Os (0001) on zircon-type HfSiO4 (101) by ML-r²SCAN+rVV10 with HSE06 band edges → Schottky barrier to the conduction band 3.99 eV
TiNb3C3 (space group R3m) by ML-DFT (r2SCAN) → modulus of rigidity (G) 147 GPa
Ag8Te9 (space group R-3m, No. 166), Va_Te migration, path: the easiest by ML-r²SCAN+rVV10 on a learned potential's paths → migration energy 0.82 eV
ZrOSe (space group P213, No. 198), vacant zirconium site, in the growth regime where the defect forms most readily by ML-r²SCAN with HSE06 band edges (remark: further charges may be stable) → defect formation energy at mid-gap 3.69 eV
amorphous SiAsTeS (atomic ratio Si:As:Te:S = 24:12:57:7) by ML-r²SCAN+rVV10 (remark: a learned potential made the glass) → material density 4.43 g/cm^3
Li6MgMnSbCl12 (space group P1, No. 1), (011) surface by ML-DFT (r2SCAN) → ionization potential (IP) 6.06 eV
YSc2N3 (space group P-3m1, No. 164), sulfur atom occupying a nitrogen lattice site by ML-r²SCAN with HSE06 band edges (remark: further charges may be stable) → (+/0) CTL above the VBM 0.87 eV
C8H12O4S (space group P21, No. 4) by ML-DFT (r2SCAN) → formation energy per atom -0.35 eV per atom
InSiS3 (space group R-3, No. 148) by ML-hybrid DFT (HSE06) → electronic dielectric constant 6.09
Ca2SiO4 (space group Pnma) by ML-DFT (r2SCAN) → average linear thermal expansivity at T = 300 K 7.9 ppm/K
Mg6GeO8 (space group Fm-3m), Cr on Ge's site by ML-hybrid DFT (HSE06) (remark: further charges may be stable) → (0/-) CTL above the VBM 3.00 eV
Cu2CdSiSe2Te2 (space group C2, No. 5), cerium atom occupying a cadmium lattice site, in the growth regime where the defect forms most readily by ML-r²SCAN with HSE06 band edges (remark: further charges may be stable) → defect formation energy at mid-gap 1.75 eV